Machine-learning estimates, not calculations

estimated r2SCAN+rVV10 run on Pm-3m LaPd3(111) on R-3m B6As(0001) (remark: this method failed a lab check: work of separation) finished: work of separation = 3.13 J/m²
estimated r2SCAN+rVV10 run on GeSe (001) [Pnma] covered by Ni₂In₃ (0001) [P3̄m1] (remark: this method failed a lab check: work of separation) finished: work of separation = 1.04 J/m²
estimated r2SCAN+rVV10 run on PdGa (110) [P2₁3] covered by YPd₃ (110) [Pm3̄m] finished: work of separation = 3.53 J/m²
estimated r2SCAN+rVV10 run on LiTa₃O₈ (110) [C2/c] covered by Nb₂O₅ (100) [C2/c] finished: work of separation = 0.35 J/m²
estimated r2SCAN+rVV10 run on La₂O₂Te (101) [I4/mmm] covered by Nb₄N₅ (100) [I4/m] (remark: this method failed a lab check: work of separation) finished: work of separation = 1.53 J/m²
estimated r2SCAN+rVV10 run on Ag (110) [Fm3̄m] covered by MoB₂ (101̄4) [R3̄m] finished: work of separation = 2.29 J/m²
estimated r2SCAN+rVV10 run on TmAu (110) [Pm3̄m] covered by Ru₅Si₃ (110) [Pbam] finished: work of separation = 3.47 J/m²
estimated r2SCAN+rVV10 run on Bi₂Te₂Se (0001) [R3̄m] covered by Ta (110) [Im3̄m] (remark: this method failed a lab check: work of separation) finished: work of separation = 2.4 J/m²
estimated r2SCAN+rVV10 run on BN (100) [F4̄3m] covered by CuMnAs (001) [P4/nmm] (remark: this method failed a lab check: work of separation) finished: work of separation = 2.78 J/m²
estimated r2SCAN+rVV10 run on PbI₂ (0001) [P6₃mc] covered by LaS (100) [Fm3̄m] (remark: this method failed a lab check: work of separation) finished: work of separation = 0.51 J/m²
estimated r2SCAN+rVV10 run on Pnma Ru2Si(010) on P4/mbm YB4(100) finished: work of separation = 2.99 J/m²
estimated r2SCAN+rVV10 run on NdOBr (001) [P4/nmm] covered by BiOF (001) [P4/nmm] finished: work of separation = 0.29 J/m²
estimated r2SCAN+rVV10 run on CaO (100) [Fm3̄m] covered by Zr₃GeO₈ (101) [I4̄2m] finished: work of separation = 1.27 J/m²
estimated r2SCAN+rVV10 run on Sn (101) [I4₁/amd] covered by NdZn (111) [Pm3̄m] finished: work of separation = 2.1 J/m²
estimated r2SCAN+rVV10 run on ZnS (110) [F4̄3m] covered by SrMnO₃ (110) [Pm3̄m] finished: work of separation = 1.02 J/m²
estimated r2SCAN+rVV10 run on Ag₃Sn (100) [Pmmn] covered by MgAu (111) [Pm3̄m] finished: work of separation = 1.72 J/m²
estimated r2SCAN+rVV10 run on Pm-3n Mo3Si(111) on P21/m Ir4Si5(001) finished: work of separation = 4.72 J/m²
estimated r2SCAN+rVV10 run on Fm-3m LiBr(110) on R-3c LaAlO3(10-14) finished: work of separation = 0.83 J/m²
estimated r2SCAN+rVV10 run on Nb₂AlC (101̄0) [P6₃/mmc] covered by Cu₁₅Si₄ (110) [I4̄3d] finished: work of separation = 2.79 J/m²
estimated r2SCAN+rVV10 run on ScPd₃ (111) [Pm3̄m] covered by CuAu₃ (111) [Pm3̄m] finished: work of separation = 3.28 J/m²
estimated r2SCAN+rVV10 run on Pt₃Sn (111)/ζ-Fe2N-type V₂C (110) (remark: this method has passed no lab check, and failed one on pairs that react) finished: work of separation = 3.96 J/m²
estimated r2SCAN+rVV10 run on LaMg (111) [Pm3̄m] covered by Cd (0001) [P6₃/mmc] finished: work of separation = 1.78 J/m²
estimated r2SCAN+rVV10 run on Ni(111) on SiC(10−10) (4H structure) (remark: this method failed its lab check) finished: work of separation = 3.6 J/m²
estimated r2SCAN+rVV10 run on ScB₂ (101̄1) [P6/mmm] covered by Zr₂Ni (110) [I4/mcm] finished: work of separation = 3.59 J/m²
estimated r2SCAN+rVV10 run on LaAlO₃ (101̄4) [R3̄c] covered by NbSb₂ (201̄) [C2/m] (remark: this method failed a lab check: work of separation) finished: work of separation = 0.63 J/m²
estimated r2SCAN+rVV10 run on CaS (100) [Fm3̄m] covered by ScPdSb (100) [F4̄3m] finished: work of separation = 0.73 J/m²
estimated r2SCAN+rVV10 run on Pt₃Sn (111)/TaN (112̄0) (ε-TaN type) (remark: this method has passed no lab check, and failed one on pairs that react) finished: work of separation = 1.46 J/m²
estimated r2SCAN+rVV10 run on CuInO₂ (011̄2) [R3̄m] covered by TiO₂ (110) [P4₂/mnm] finished: work of separation = 0.65 J/m²
estimated r2SCAN+rVV10 run on I-42d CdGeAs2(100) on P-42m AgIn5Se8(001) finished: work of separation = 0.45 J/m²
estimated r2SCAN+rVV10 run on Ca₂Ga₂O₅ (010) [Ima2] covered by HoTl (110) [Pm3̄m] (remark: this method failed a lab check: work of separation) finished: work of separation = 2.53 J/m²
estimated r2SCAN+rVV10 run on TiTc (100) [Pm3̄m] covered by VB (010) [Cmcm] finished: work of separation = 8.18 J/m²
estimated r2SCAN+rVV10 run on TaSi₂ (0001) [P6₄22] covered by ThNi₂ (101̄0) [P6/mmm] finished: work of separation = 4.86 J/m²